ML estimates for known or invented materials (not first-principles results)

Au₃PSe₄ [Pmn2₁] by ML-r2SCAN meta-GGA -> total infrared intensity 767 km/mol